Near room temperature, the ML-estimated Poisson ratio of Yb4InPd is 0.31.